# Output of a DFT surrogate for materials that may not exist

We ran ML-r2SCAN+rVV10 on Nb₀.₈₃Lu₀.₁₇O₂.₃₃ glass (remark: a learned potential made the glass) and found that its density is 4.92 g/cm³.
When LuCl₃ [Pmmn, No. 59] is calculated with ML-DD-RSH-CAM with spin-orbit coupling, the predicted band gap is 7.60 eV.
When CdBeGe₂P₄ [P2₁2₁2, No. 18] (temperature: 300) is calculated with ML-DFT (r2SCAN), the mean lattice thermal conductivity with one isotope of each element at 300 K by the Boltzmann equation in r2SCAN is 18.6 W/(m K).
We ran ML-r2SCAN+rVV10 with HSE06 band edges on P-6m2 WC(11-20) on Fm-3m SrS(100), fit 2 (remark: this method failed a lab check) and found that its electron barrier is 0.80 eV.
When the Cd–Mg antisite pair in MgCd₄O₅ [R3m, No. 160] (charge: 0) is calculated with ML-r2SCAN+rVV10, the energy to exchange two nearby atoms is -0.21 eV.
We ran ML-DFT (r2SCAN) on germanium niobium oxynitride glass (Nb/(Ge+Nb) = 0.11, N/(N+O) = 0.47) (remark: a learned potential made the glass) and found that its static dielectric constant is 10.9.
When amorphous Hf64Al26Ba10 oxide is calculated with ML-r2SCAN+rVV10 (remark: a learned potential made the glass), the formation energy is -3.59 eV/atom.
We ran ML-DFT (r2SCAN) on Mg₆Ti₁₁VPd₈ [C2/m, No. 12] and found that its predicted band gap is 0.00 eV.
When the (105) surface plane of Hf₂Ta₅Mn₂C₆ [I4/mmm, No. 139] is calculated with ML-DFT (r2SCAN), the work function is 3.83 eV.
We ran ML-RPBE on the (011) surface plane of I₅Al₂ [C2/c, No. 15] and found that its adsorption energy of H by RPBE is 1.02 eV.
We ran ML-r2SCAN+rVV10 on the Cu₃Au(111)–Sr-ended strontium hafnate (101) (orthorhombic perovskite structure) interface (remark: this method failed a lab check) and found that its work of separation is 1.02 J/m².
We ran ML-r2SCAN+U+rVV10 on NaLiPuCl₆ [P3̄1c, No. 163] and found that its hole mass is 7.7 m_e.
We ran ML-r2SCAN+rVV10 on Sr₂CaTe₃ [Immm, No. 71] and found that its electron effective mass is 0.36 m_e.
We ran ML-r2SCAN+U+rVV10 on ZnPuI6 [P-31m] and found that its hole mass is 1.69 m_e.
When Pa₂O₄S [R3̄m, No. 166] is calculated with ML-DFT (r2SCAN), the electron effective mass is 4.1 m_e.
We ran ML-DFT (r2SCAN) on the (100) surface plane of Ca₄GeH₄ [I4̄, No. 82] and found that its ionization potential is 2.80 eV.
When Si₀.₃₉Sb₀.₂Te₀.₄₁ glass is calculated with ML-r2SCAN+rVV10 (remark: a learned potential made the glass), the formation energy is 0.08 eV/atom.
We ran ML-hybrid DFT (HSE06) on Nd₂BeSb₂Se₇ [Cm, No. 8] and found that its electronic permittivity is 10.2.
We ran ML-r2SCAN with hybrid band edges on the a-Ti₀.₈La₀.₂O₁.₆₃N₀.₁₈–silicon interface (remark: a learned potential made the glass; this method failed a lab check) and found that its electron barrier is 0.29 eV.
We ran ML-r2SCAN and r2SCAN+rVV10 on LiAl6Sb6Br [Pmn21] and found that its static dielectric constant is 10.8.
When lutetium stannate (110)/RbO(001), fit 2 is calculated with ML-r2SCAN+rVV10 (remark: this method failed a lab check), the work of separation is 0.66 J/m².
When the (112̄6) surface plane of GaB₃As₄ [R3m, No. 160] is calculated with ML-DFT (r2SCAN), the surface energy is 1.16 J/m2.
We ran ML-r2SCAN+rVV10 on amorphous Si80Li20 oxide (remark: a learned potential made the glass) and found that its formation energy is -2.91 eV/atom.
When Rb2Gd4Cu4S9 [P1] is calculated with ML-DFT (r2SCAN), the electronic permittivity is 6.58.
When the nickel monoaluminide (110)–titanium disilicide (001) (C49 structure) interface is calculated with ML-r2SCAN+rVV10 (remark: this method failed a lab check), the work of separation is 2.94 J/m².
We ran ML-DFT (r2SCAN) on a Ni₃Ge/boron arsenide (001) stack and found that its interface energy is 1.06 J/m².
When a lanthanum hexaboride/silicon(111) stack, with Be segregated at the interface is calculated with ML-DFT (r2SCAN), the interface energy is 1.41 J/m².
When amorphous SiO2/HfO2 with an oxide layer of 75% Sc and 25% Hg is calculated with ML-DFT (r2SCAN) (remark: a learned potential made the glass; this method failed a lab check; the HfO2 is largely crystalline), the threshold shift is -0.488 V.
When C₁₁H₁₉Cl₄N₃O₂Sn [P1̄, No. 2] is calculated with ML-r2SCAN+rVV10, the hole mass is 9.1 m_e.
We ran ML-DFT (r2SCAN) on (Ga,Sr)Ox-inserted amorphous SiO₂/HfO₂ (inserted cations: 75% Ga, 25% Sr) (remark: a learned potential made the glass; this method failed a lab check; the HfO2 is largely crystalline) and found that its threshold shift is -0.316 V.
We ran ML-DFT (r2SCAN) on La₁₂Zr₁₂Ni₁₂AgAu [Im3̄, No. 204] and found that its bulk modulus is 71 GPa.
We ran ML-DFT (PBEsol) on the (100) surface plane of Ti₃N [Cmmm, No. 65] and found that its surface energy is 2.21 J/m2.